The numbers that follow are not calculations or measurements: all are machine-learned estimates of what the specified method would give. Some random noise has been added.

For a system consisting of a Ti_i-Nb_Ti pair in anatase (TiO2), the estimated HSE06 binding energy (positive if they attract) (between neutral defects) is -0.32 eV.
Method: estimated HSE06; property: defect-pair binding energy; structure: a pair of adjacent defects in 1L-MoS2 comprising a vacant Mo site and a single Li atom replacing Mo (remark: all defects neutral); value: 0.48 eV.
For interstitial Cr next to interstitial H in alpha-quartz GeO2 (P3121), the E$_{b}$ (neutral defects, energy released on pairing) at the estimated HSE06 level of theory is 0.4 eV.
The table lists the estimated HSE06 pairwise binding energy for P on the W sublattice and the Be-on-W substitution in adjacent positions in the 1L-WS2 lattice (remark: all defects neutral) as about 1.8 eV.
If you need the pairing energy for neutral defects (energy cost of separating the pair) for an oxygen-on-nitrogen substitution neighboring a vanadium-on-boron substitution in h-boron nitride, estimated HSE06 gives about 2.3 eV.
The estimated HSE06 value of the binding energy (positive if they attract) (between neutral defects) for a Sb_{O}-As_{O} pair in ceria (CeO2) (Fm-3m, cubic) is 0.9 eV.
The E<sub>b</sub> (positive = bound) for neutral defects obtained with estimated HSE06 for the complex formed by the Pd interstitial and the vanadium interstitial in HfO<sub>2</sub> (Pca2<sub>1</sub>) is 1.1 eV.
Going by estimated HSE06, the binding energy of the complex (positive if bound) for neutral defects for the boron–beryllium complex (B<sub>Zr</sub>–Be<sub>Zr</sub>) in monoclinic zirconium dioxide should be -0.2 eV.
As for the vacancy-B pair (V_Ga–B_Ga) in beta-Ga2O3, the pair binding energy (neutral pair from neutral constituents, energy cost of separating the pair) with estimated HSE06 comes out at about 0.20 eV.
With exchange and correlation described by estimated HSE06, the complex binding energy for neutral pair from neutral constituents (isolated defects minus complex) for a gold-on-germanium substitution complexed with a lanthanum-on-germanium substitution in rutile GeO2 (P4_2/mnm, #136) is 0.3 eV.
Note that the estimated HSE06 association energy (energy released on pairing, with all species neutral) for B occupying one Mo site in the first coordination shell of an extra O atom on the monolayer in 1L-MoS2 is about 1.3 eV.
According to estimated HSE06, the binding energy (positive if they attract) (between neutral defects) for a complex of an Y-for-Ga substitution and the Fe interstitial (Y(Ga)–Fe(i)) in monoclinic InGaZnO4 (IGZO) (P2/m, chemically ordered alloy) equals 0.1 eV.
For Ru on Sn's site next to Sb on O's site in alpha-SnO (P4/nmm), estimated HSE06 gives the complex binding energy (neutral defects, energy cost of separating the pair) as 1.7 eV.
